Predictions of a model fitted to DFT (not simulated directly)

Task: estimate the ML-r²SCAN+rVV10 result for the (001) surface of Ga2SbAs (Pmc21).
Answer: ionization energy 4.88 eV

Task: estimate the ML-r²SCAN+rVV10 result for Ga7N10 (R32).
Answer: electron effective mass 3.7 m_0